Neural-network predictions for possibly hypothetical materials (not first-principles results)

(Al2O3)0.408(SiO2)0.4(P2O5)0.192 glass / ML-r2SCAN with HSE06's shift (remark: a learned potential made the glass; this method failed a lab check) / estimated Tauc gap 6.75 eV
Ge10Sb20Te64Se6 glass (at.%) / ML-r2SCAN with HSE06's shift (remark: a learned potential made the glass; this method failed a lab check) / estimated Tauc gap 0.59 eV
Al27Ge34Se39 glass (at.%) / ML-r2SCAN with HSE06's shift (remark: a learned potential made the glass; this method failed a lab check) / estimated Tauc gap 1.35 eV
Si0.86Sr0.14O0.223N1.091 glass / ML-r2SCAN with HSE06's shift (remark: a learned potential made the glass; this method failed a lab check) / estimated Tauc gap 4.52 eV
(Na2O)0.509(Nb2O5)0.223(WO3)0.214(Al2O3)0.054 glass / ML-r2SCAN with HSE06's shift (remark: a learned potential made the glass; this method failed a lab check) / estimated Tauc gap 4.51 eV
amorphous Si51Y33B16 oxynitride with 47% N / ML-r2SCAN with HSE06's shift (remark: a learned potential made the glass; this method failed a lab check) / estimated Tauc gap 4.53 eV
amorphous Ni33Ga30Bi23Si14 oxide / ML-r2SCAN with HSE06's shift (remark: a learned potential made the glass; this method failed a lab check) / estimated Tauc gap 3.81 eV
amorphous Ta69Ga31 oxide / ML-r2SCAN with HSE06's shift (remark: a learned potential made the glass; this method failed a lab check) / estimated Tauc gap 4.81 eV
amorphous As55Ge9Te29Se7 / ML-r2SCAN with HSE06's shift (remark: a learned potential made the glass; this method failed a lab check) / estimated Tauc gap 0.77 eV
amorphous Ta77Bi9Ti8Ba6 oxide / ML-r2SCAN with HSE06's shift (remark: a learned potential made the glass; this method failed a lab check) / estimated Tauc gap 4.44 eV
(HfO2)0.791(ZrO2)0.139(Al2O3)0.07 glass / ML-r2SCAN with HSE06's shift (remark: a learned potential made the glass; this method failed a lab check) / estimated Tauc gap 5.41 eV
Ge23As27Te50 glass (at.%) / ML-r2SCAN with HSE06's shift (remark: a learned potential made the glass; this method failed a lab check) / estimated Tauc gap 0.63 eV